Estimates, from a fitted model

# ML-estimated fundamental gap [eV]; ML-estimated melting point [kelvin]; ML-estimated shear modulus [gigapascals]
NbRhPb 0.64 1465 52
Y6Ca(SiS7)2 2.75 1604 33.8
Tl4BaSe3 1.16 1028 13.6
SrH2Br2O 5.94 711 14.1
Sn0.9V0.1S2 1.72 1024 19.5
NdLi3I6 3.53 800 9.4
PRuO4 (Pna21) 1.39 1257 55
Ag2SnTeS2 1.07 931 12.2
InP0.9Sb0.1 1.12 1186 32.0
Lu0.99Au0.01F3 8.47 1466 48.8
MnGe0.16C1.84S2N2 4.03 720 11.6
Si0.7Sn0.3 0.77 1097 45.9
Sn0.79Co0.21O2 2.88 1760 89
Cu3NbO3.67Se0.33 1.89 1340 28.6
K0.02Na0.98H2N 3.68 475 12.4
In2Bi4Pb3.6Pd0.4S13 1.01 1072 22.2
Ti0.1Zr0.9SO 2.54 1901 52
Cs2Te0.98Se0.02I6 1.49 827 6.2
hexagonal Sc0.11Ga0.89N (P6_3mc) 3.49 2119 96
Cu2ZnSn0.31Ge0.69S4 1.91 1279 32.9
Ge0.06TePb0.94 0.30 1142 23.3
CuBiO0.03S0.97Cl2 (Cmcm) 1.28 804 19.6
Ag2Sn0.29Ge0.71Te3 0.29 808 11.4
ordered Cs0.5Na0.5H 4.39 678 9.3
KIn3P2S10 2.90 1048 13.7
trigonal Ba3S2Se (P-3m1) 3.51 2097 25.4
K3.97Li0.03PbI6 3.19 774 6.1
Sr2GdInTe5 1.39 1319 17.2
Al2ZnMo2S8 1.55 1441 39.1
Rb0.25Cs0.75PH3O3F 7.55 573 8.2
MnBi1.97Sb0.03Se4 0.33 1052 16.0
K0.85Cs0.4Bi7.25Pb3.5Se15 0.46 1057 18.5